Estimated by a model fitted to DFT

When the Nb_Hf-F_i pair in monoclinic HfO2 is calculated with ML-predicted HSE06, the binding energy (positive if they attract) (Nb_Hf(+1) + F_i(-1) → Nb_Hf–F_i(0)) is 0.35 eV.
We ran ML-HSE06 on vacancy-mediated Hf diffusion in SiC (space group F-43m) (3C, on C's site, paired with a vacancy of C, charge -2) and found that its diffusion barrier is 4.69 eV.
We ran surrogate HSE06 on niobium substituting for zirconium beside niobium on the zirconium site in monoclinic ZrO2 and found that its binding energy (positive if they attract) (Fermi level at the host's own trapped hole's level) is -0.08 eV.
When the nearest-neighbour pair of one F atom in an interstitial position and a single Ta atom replacing Al in α-Al2O3 is calculated with ML-HSE06, the binding energy for Ta_Al(-1) + F_i(-1) → Ta_Al–F_i(-2) is 0.25 eV.